Estimated by a model fitted to DFT

compound & theory & W_sep [J m⁻²] \\
\hline
PbSe(100) on a Cu2ZnGeTe4(001) substrate & estimated r2SCAN+rVV10 & 0.67 \\
Nb(111) on a Pm(0001) substrate & estimated r2SCAN+rVV10 & 2.86 \\